crystal	symmetry	system	functional	remark	ionization potential [eV]
EuAl3(BO3)4	C2	(20-1) surface	ML-r²SCAN	-	7.3
HoGeO3Cl	C2/m	(010) surface	ML-r²SCAN+rVV10	4f levels left out	7.7
AgNbMoO6(10-10) surface	No. 163	-	ML-r²SCAN	-	6.3
Nowotny–Juza LiMgAs(110) surface	-	-	ML-r²SCAN	-	4.7
CsK3Pa4P8(24-1) surface	No. 15	-	ML-r²SCAN+rVV10	-	3.7
CaMn3Fe2O8(110) surface	No. 55	-	ML-r²SCAN+U	-	4.4
ScIn2Se4Br(01-1) surface	No. 2	-	ML-r²SCAN+rVV10	-	6.4
C8H6BrNS2(10-1) surface	No. 4	-	ML-r²SCAN+rVV10	-	5.3